compound & space group & method & Drude plasma frequency [eV] \\
\hline
Ti16Nb4OsRu3 & C2/m & ML-r2SCAN meta-GGA & 2.61 \\
Au5AgSe3 & P-1 & ML-r2SCAN+rVV10 & 1.55 \\
Ir3Na2O9 & Cmcm & ML-r2SCAN meta-GGA & 1.53 \\
Sn3ZnMg3 & P2/m & ML-r2SCAN meta-GGA & 7.01 \\